Estimates, from a fitted model

Columns: ML-estimated index of refraction; ML-estimated band gap [eV]; ML-estimated volume per atom [Å³]; ML-estimated Debye temperature [K]; ML-estimated thermal conductivity [W/mK]
GaNaGeO4, 1.62 5.1 13.95 366 4.01
AsOF, 1.71 4.8 16.55 214 2.16
Rb2Cd2Se3O12, 1.65 4.1 16.12 255 1.48
FeTl2S2O14H12, 1.62 3.3 11.06 264 0.88
Ca2ZnO2F2 (space group I4/mmm), 1.71 5.1 12.86 499 3.26
CsMgSb (cesium magnesium antimonide), 2.94 1.0 36.0 184 2.25
In6WSe12 (indium tungsten selenide), 2.92 1.5 27.7 168 1.00
NbSm6LiSr3O15, 2.05 4.4 14.47 399 1.26
CaZnTi2O6, 2.28 3.3 10.95 564 2.27